Calculated results with some random noise added

α-quartz germania, V_O by approximate hybrid DFT (HSE06) (remark: at or just beyond a band edge in HSE06) -> (0/-1) acceptor level above the valence band 5.64 eV